Estimates, from a fitted model

For each compound: ML-estimated volume modulus [GPa]; ML-estimated thermal conductivity λ [W m⁻¹ K⁻¹]; ML-estimated Young's modulus [GPa]; ML-estimated volume per atom [Å³]; ML-estimated melting temperature T_m [kelvin]
Li4Ba3 10.3 6.9 12.1 39 598
FeCoRb2O4 62 3.27 63 16.7 1411
Nd0.8Eu0.2 22.9 7.6 34.1 38 1125
Sr0.07Ca0.93CO3 70 1.80 81 12.0 1319
MnPIr 186 5.7 213 13.5 1567
MnNb 165 42.5 228 14.4 2085
NiS4Au 54 4.86 81 18.1 1019
Ba2Re 20.6 2.74 23.9 40 1108
PtScSi3 137 17.8 190 16.3 1569
ordered LiYb3Pb3Se0.5S10.5 50.1 0.79 51 23 1193
Fe4YSb12 92 1.64 137 22 1187
Ca2V3O9 (P21/c) 79 3.29 111 12.6 1411
rhombohedral NaSi2V3O12 (R-3c) 69 2.94 105 12.7 1162
Ho2(Pd2Ge)3 130 8.5 106 17.0 1513
AsBeCaF 71 5.1 103 16.1 1626
IrMgCe 87 3.32 82 22 1333